Estimated by a model fitted to DFT

Within estimated HSE06 hybrid DFT, vacancy-mediated Ta diffusion on the Si sublattice in SiC (F4̄3m) (3C, 1- charge state) is found to have a migration barrier of 4.78 eV.